# Learned estimates of DFT results for possibly hypothetical materials (not first-principles results)

Task: estimate the ML-r2SCAN result for Mg6IrAu3 (P21/m).
Answer: states at Fermi level with spin-orbit coupling 0.297 per eV per atom

Task: estimate the ML-r2SCAN result for La2Ir4ZnP3 (P-4m2).
Answer: states at Fermi level with spin-orbit coupling 0.380 per eV per atom